Surrogate-model predictions

Task: estimate the ML-r²SCAN+rVV10 result for P4/nmm NdSF(001) on P41212 SiO2(001).
Answer: interface separation energy 1.29 J/m^2

Q: What does ML-r²SCAN+rVV10 give for Pnma SrRuO3(100) on I-43d Y2C3(110)?
A: The interface separation energy is 3.45 J/m^2.

Q: What does ML-r²SCAN+rVV10 give for Cu<sub>2</sub>WS<sub>4</sub>(001) grown on cubic C(100)?
A: The interface separation energy is 2.28 J/m^2.

Q: What does ML-r²SCAN+rVV10 give for VB(010) grown on Rb<sub>2</sub>Te(110) (remark: this method failed a lab check: work of separation)?
A: The interface separation energy is 0.94 J/m^2.